Predictions of a model fitted to DFT for materials that may not exist:

Within ML-RPBE, the Ba<sub>5</sub>Al<sub>4</sub>Zn<sub>3</sub>Ga<sub>4</sub>Sn(111) surface [No. 6] is found to have a RPBE-calculated chlorine adsorption energy ΔE_Cl* of -2.11 eV.
β-Ga<sub>1.5</sub>Al<sub>0.5</sub>O<sub>3</sub>/β-In<sub>0.5</sub>Al<sub>1.5</sub>O<sub>3</sub>, (010) orientation, at the in-plane lattice constant of β-In<sub>0.25</sub>Ga<sub>1.75</sub>O<sub>3</sub> was studied in an ML model of a dielectric-dependent hybrid + SOC (remark: this method failed a lab check), where its VBO (β-Al<sub>0.5</sub>Ga<sub>1.5</sub>O<sub>3</sub> − β-Al<sub>1.5</sub>In<sub>0.5</sub>O<sub>3</sub>) equals 0.34 eV.